# Predictions of a model fitted to DFT (not simulated directly)

| compound | symmetry | functional | remark | estimated band gap [eV] |
|---|---|---|---|---|
| La4RuSi5O18 | Pm | ML-r²SCAN | - | 1.16 |
| Ag4Tb3Sn4 | Immm | ML-r²SCAN | 4f levels left out | 0.00 |
| NbMoC | Fdd2 | ML-r²SCAN | - | 0.00 |
| HfZn2 | Fd-3m | ML-PBEsol | - | 0.00 |
| NiTe5 | P21/m | ML-r²SCAN | - | 0.00 |
| C6H10ClN3 | C2/c | ML-r²SCAN+rVV10 | - | 3.91 |
| Mg4AlGaAg2S8 | Pmc21 | ML-r²SCAN+rVV10 | - | 2.65 |
| Tl12PoS5 | C2/m | ML-r²SCAN+rVV10 | - | 0.03 |
| Nb18Al3Si4Mo6Pd | Pmna | ML-r²SCAN | - | 0.00 |
| Y3SbO3 | C2/m | ML-r²SCAN | - | 0.72 |
| Cd2Al4SnSiAs8 | P-42m | ML-r²SCAN+rVV10 | - | 1.05 |
| ZrCoSi | Imm2 | ML-PBEsol | - | 0.00 |
| Bi5Os2O12 | P-1 | ML-r²SCANh | - | 0.95 |
| MnBeSb2Te | Pm | ML-r²SCAN | - | 0.00 |
| CoRhAu4 | Cmmm | ML-r²SCAN | - | 0.00 |
| NiIrGe2 | P4/mmm | ML-r²SCAN | - | 0.00 |